Neural-network predictions for known or invented materials (not calculations).

We ran ML-r2SCAN+D3 on amorphous silicon-tellurium (27 at.% Si and 73 at.% Te) (remark: a learned potential made the glass) and found that its formation energy is 0.03 eV/atom. We ran ML-r2SCAN with HSE06 band edges on an YGe/cadmium sulfide (000-1) stack (remark: this method failed a lab check) and found that its electron barrier is 0.07 eV. We ran ML-r2SCAN+rVV10 on Be2GaSb (Cmcm) and found that its formation energy is 0.16 eV per atom. We ran ML-r2SCANh on Mg3ZnSi3P6Se (R3) and found that its static dielectric constant is 9.4. When the point defect Br<sub>S</sub> in KLaGeS<sub>4</sub> (P2<sub>1</sub>, no. 4) is calculated with ML-HSE06 (remark: further charges may be stable), the transition level above valence band (+1/0) is 2.27 eV. We ran ML-r2SCAN+rVV10 on amorphous indium-antimony-selenium (29 at.% In, 30 at.% Sb and 41 at.% Se) (remark: a learned potential made the glass) and found that its Young's modulus is 32.5 GPa. We ran ML-PBEsol on TcFe5Ga4 (Pmmm) and found that its estimated band gap is 0.00 eV. We ran ML-r2SCAN+U on Mo<sub>2</sub>ClO<sub>5</sub>F (P1, no. 1) and found that its hole mass is 3.6 m_e. When thallium (0001) on an yttrium oxyfluoride (0001) substrate is calculated with ML-r2SCAN+rVV10 (remark: this method failed a lab check), the work of separation is 0.32 J/m². When a-Si<sub>20</sub>B<sub>10.6</sub>Y<sub>7.2</sub>O<sub>53.5</sub>N<sub>8.7</sub> is calculated with ML-r2SCAN+rVV10 (remark: a learned potential made the glass), the density is 2.94 g/cm³. We ran an ML model of the study of a defect (r2SCAN+rVV10, against HSE06's band edges, with one trapped carrier's self-interaction removed) on the point defect W<sub>S</sub> in KYCdSeS<sub>2</sub> (R3m, no. 160) (remark: further charges may be stable) and found that its defect's formation energy in mid-gap, under the growth that favours it is 4.93 eV. When the (001) surface of KErMo2O8 (C2/c) (from the bulk band edges) is calculated with ML-HSE06 (remark: 4f levels left out), the ionization energy is 8.46 eV. When Cu<sub>4</sub>OsNb<sub>3</sub>O<sub>12</sub> (R-3, no. 148) is calculated with ML-r2SCAN+U, the shear modulus is 75 GPa. When Ag<sub>2</sub>CO<sub>3</sub> (silver(I) carbonate) (P31c, no. 159) (absolute temperature 300 K) is calculated with ML-r2SCAN, the isotopically pure lattice thermal conductivity is 1.14 W/(m K). We ran an ML model of the study of a defect (r2SCAN+rVV10, against HSE06's band edges) on the point defect F<sub>S</sub> in Tl<sub>2</sub>CS<sub>3</sub> (thallium(I) trithiocarbonate) (C2/c, no. 15) (remark: further charges may be stable) and found that its defect's formation energy in mid-gap, under the growth that favours it is 0.95 eV. When NaAl11O17 (R3m) is calculated with ML-HSE06, the estimated band gap is 6.23 eV. We ran ML-r2SCAN on a-HfSiO<sub>4</sub> with a largely disordered Pb<sub>3</sub>Ru overlayer, interfacial oxygen 7 nm⁻² (remark: a learned potential made the glass) and found that its unrelaxed work of separation is 1.53 J/m². When Pd4AgGa (C222) is calculated with ML-r2SCAN, the shear modulus is 43.9 GPa. When the (1-11) K<sub>8</sub>NbAgSn<sub>2</sub>Te<sub>10</sub> surface (P-1, no. 2) is calculated with ML-r2SCAN+rVV10, the ionization energy is 4.02 eV. When Nb3Sn on N-terminated diamond(110) is calculated with ML-r2SCAN, the interface energy is 4.73 J/m². We ran ML-r2SCAN on amorphous SiO2/HfO2 with an oxide layer of 50% Eu and 50% Sr (remark: a learned potential made the glass; this method failed a lab check; the HfO2 is largely crystalline) and found that its threshold shift is -0.844 V. When interstitial Ca in Ca3GeO (Imma) is calculated with ML-HSE06 (remark: further charges may be stable), the transition level above valence band (+1/0) is 0.61 eV. When the (10-11) surface of InLaO3 (R-3) is calculated with ML-r2SCAN, the surface energy is 1.01 J/m². We ran ML-r2SCAN+rVV10 with HSE06 band edges on the cobalt disilicide (111)–ML molybdenum diselenide interface (remark: this method failed a lab check) and found that its electron barrier is 1.23 eV.